ScPd3Al2 [P-3m1, #164] was studied in ML-DFT-r2SCAN, where its interband contribution to ε_2 at 5 eV equals 9.0.
Within ML-r²SCAN+rVV10, Y3Ru4Sb4 [C2/c, #15] is found to have a cohesion energy of 5.33 eV atom⁻¹.
K2AgPaTe4 [P2/m, #10] was studied in ML-r²SCAN+rVV10 shifted to the HSE06 gap, where its optical absorption coefficient for vertical transitions at a wavelength of 589 nm equals 16.8 per μm.
Na3C2As [P3m1, #156] was studied in ML-DFT-r2SCAN, where its ρ equals 2.34 g/cc.
Within ML-DFT-r2SCAN, PdFe4Au2 [Cmmm, #65] is found to have a cohesive energy E_c including the spin-orbit interaction of 4.22 eV atom⁻¹.
Ba2V2O7 [P-1, #2] (at 300 K) was studied in ML-DFT-r2SCAN, where its specific-heat-weighted anharmonic phonon linewidth in percent of frequency equals 4.23.
Within ML-DFT-r2SCAN, Au2IrGe4 [R-3m, #166] is found to have a minimum plasma energy ħω_p of 4.49 eV.
Within ML-DFT-r2SCAN, NbW6Ge6 [Immm, #71] is found to have a cell volume per atom of 15.9 Å3/atom.